Learned estimates of DFT results for materials that may not exist (not first-principles results)

ML-r2SCAN meta-GGA gives AgBi2S3Cl (P21/m) a mean electron effective mass of 0.33 m_e.